Learned estimates of DFT results for known or invented materials (not first-principles results)

| Compound | Space group | Theory | ħω_p [eV] |
|---|---|---|---|
| Rh4CuSn5 | P4/mmm | ML-DFT-r2SCAN | 4.57 |